ML-r²SCAN predicts that BaOs on amorphous SiO2 (remark: a learned potential made the glass) has an unrelaxed W_sep of 2.08 J m⁻².